Rough figures, taken from calculations and perturbed at random

approximate HSE run on baddeleyite-type hafnium dioxide, lutetium–tin defect pair (Lu_{Hf}–Sn_{Hf}) finished: (+/0) donor level above the valence band = 0.55 eV